{"formula": "V solute in Rh at 400 K", "xc": "ML-r²SCAN", "grain-boundary segregation free energy ΔG_seg [eV]": -0.14}
{"formula": "Al3 Si1 Ti4", "sg": "#51", "xc": "ML-r²SCAN", "electron-phonon resistivity at 300 K [μΩ-cm]": 35.4}
{"formula": "Ir2Si", "sg": "Pnma", "case": "neutral Si vacancy, Si-rich", "xc": "ML-r²SCAN", "defect formation energy [eV]": 3.04}
{"formula": "(201) Au1 Ge2 Zr2 surface", "sg": "#127", "xc": "ML-BEEF-vdW, on RPBE's structures", "BEEF-vdW hydrogen adsorption energy E_ads [eV]": -0.47}
{"formula": "Al14 Fe1 La2 Rh3 Ti8", "sg": "#47", "xc": "ML-r²SCAN", "plasma frequency [eV]": 2.04}
{"formula": "Si0.69Ba0.25La0.06O1.72 glass", "xc": "ML-r2SCAN+rVV10", "remark": "a learned potential made the glass", "modulus of elasticity [GPa]": 57}
{"formula": "Cs3 Li2 Mg1 P1 S1 Se1", "sg": "#11", "case": "vacant sulfur site (Va(S))", "xc": "ML-r2SCAN+rVV10 with HSE06 band edges", "remark": "further charges may be stable", "charge-state transition level (0/-) referenced to the VBM [eV]": 2.53}
{"formula": "Cs1 Na1 Te1", "sg": "#129", "case": "iron dopant on a sodium site (Fe(Na))", "xc": "ML-r2SCAN+rVV10 with HSE06 band edges", "remark": "further charges may be stable", "charge-state transition level (+/0) referenced to the VBM [eV]": 2.02}